# Learned estimates of DFT results for known or invented materials

When Ti(SO4)(OH)2 in P-1 is calculated with ML-r²SCAN, the static dielectric constant is 10.8.

When LaGaSe₂ in No. 185 is calculated with ML-r2SCANh, the static dielectric constant is 17.5.